Estimated by a model fitted to DFT

When Ta(100) [Im-3m]/NiB(111) [Cmcm] is calculated with surrogate r²SCAN+rVV10, the work of separation is 5.9 J m-2.

We ran surrogate r²SCAN+rVV10 on MgTiO3(0001) [R-3]/ZnTiO3(0001) [R-3] and found that its work of separation is 2.5 J m-2.

We ran surrogate r²SCAN+rVV10 on TeO2(100) [P41212]/SrSi6N8(010) [Imm2] and found that its work of separation is 1.6 J m-2.

When YZn(100) [Pm-3m]/Co2AlSi2(11-20) [P-3m1] is calculated with surrogate r²SCAN+rVV10, the work of separation is 3 J m-2.

We ran surrogate r²SCAN+rVV10 on Pa-3 RuTe2(100) on P4/nmm AgLaOS(001) and found that its work of separation is 1 J m-2.

When Tm2O2S(0001) [P-3m1]/RbTbSe2(0001) [R-3m] is calculated with surrogate r²SCAN+rVV10, the work of separation is 0.2 J m-2.

We ran surrogate r²SCAN+rVV10 on NbGe2(0001) [P6222]/WS2(0001) [P63/mmc] (remark: this method failed a lab check: work of separation) and found that its work of separation is 0.7 J m-2.

We ran surrogate r²SCAN+rVV10 on Pnma Ca2Ge(001) on Cmc21 K2Se3(010) and found that its work of separation is 1.5 J m-2.